Surrogate-model predictions

{"formula": "Ga2O3", "sg": "C2/m", "case": "He migration by the interstitial mechanism, β-phase, charge 0", "xc": "ML-estimated r2SCAN", "energy barrier for diffusion (excluding formation) [eV]": 0.58}